None of the values below was calculated or measured; each is a machine-learned estimate of what the named method would yield. Some random noise has been added.

We consider substitutional C on the Ge site at the buried interface of Bi-covered Ge (111) (remark: an idealized interface), for which the surrogate r²SCAN interface segregation energy (referenced to the dopant inside the semiconductor, negative if the best interface site attracts it) is 0.04 eV.
Within surrogate r²SCAN, the bulk-to-interface transfer energy (dopant energy at the best interface site minus that in the semiconductor) for Sn on a host lattice site at the interface that Si (111) forms with MoNi$_4$ (remark: an idealized interface) comes to about -0.3 eV.
Note on substitutional Se at the interface between a-SiO$_{1.22}$N$_{0.52}$ and SiGe (001) (remark: an idealized interface; a learned potential made the glass): interface segregation energy with surrogate r²SCAN is -1.7 eV.
At the surrogate r²SCAN level, the segregation energy per dopant atom for Mn at an interstitial site where Nb$_3$Ga meets Si (111) (remark: an idealized interface) is -2.89 eV.
In this work, the dopant segregation energy (best interface site relative to the semiconductor interior, negative if the interface is preferred) for N at a site normally held by Si located at the Si (001)/TiRu boundary (remark: an idealized interface) at the surrogate r²SCAN level is about -2.1 eV.
The interfacial dopant segregation energy obtained with surrogate r²SCAN for Sn occupying one Si site at the interface of a-Y$_2$O$_3$ on SiGe (001) (remark: an idealized interface; a learned potential made the glass) is -0.41 eV.
The surrogate r²SCAN data give the energy of segregation (dopant at the optimal interface site minus dopant in the semiconductor) for the Ni_i defect at the boundary between Si (001) and a film of Ba (remark: an idealized interface) as -1.45 eV.
Surrogate r²SCAN puts the interfacial segregation energy (energy at the preferred interface site, taking the semiconductor interior as zero) for the As_Si substitutional defect sitting between the PdGe film and the Si (001) surface (remark: an idealized interface) at -0.6 eV.
[surrogate r²SCAN] The segregation energy (dopant energy at the best interface site minus that inside the semiconductor) for interstitial Hf at the junction of Hf$_3$Si$_2$ and Si (001) (remark: an idealized interface) is about -3.14 eV.
Surrogate r²SCAN puts the segregation energy per dopant atom for the Bi-on-Ge substitution where Rh (fcc) meets Ge (001) (remark: an idealized interface) at -1.28 eV.
Our surrogate r²SCAN estimate of the interfacial segregation energy (energy at the preferred interface site, taking the semiconductor interior as zero) for one vanadium atom in an interstitial position at the interface between NiSi$_2$ and Si (110) (remark: an idealized interface) is -2.7 eV.
The surrogate r²SCAN functional places the interface segregation energy (lowest-energy interface site minus semiconductor bulk site) for interstitial Ni at the interface of NbIr on Si (110) (remark: an idealized interface) at -1.46 eV.
Using surrogate r²SCAN, we find that the interfacial dopant segregation energy for the P_Si substitutional defect at an interface site in the Re/SiGe (001) stack (remark: an idealized interface) is -1.6 eV.
The entry for the Sc interstitial at the interface of Si (111) with an overlayer of BeAu (relaxed from COD 1510595) (remark: an idealized interface) records the surrogate r²SCAN segregation energy (dopant energy at the best interface site minus that inside the semiconductor) as about -1.27 eV.
Turning to a single Sn atom replacing Si at the interface that SiGe (001) forms with NiGa (CsCl type) (remark: an idealized interface), the surrogate r²SCAN dopant segregation energy (positive if the dopant prefers the semiconductor interior to every interface site) amounts to -0.1 eV.
The surrogate r²SCAN result for the minimum segregation energy (interface minus semiconductor interior, at the most favourable site) of the Ag_i defect at the PdGa$_5$/Si (110) interface (remark: an idealized interface) is -2.1 eV.
Within surrogate r²SCAN, the segregation energy for Ge occupying one Si site placed at the Li-on-Si (111) interface (remark: an idealized interface) comes to about -0.52 eV.
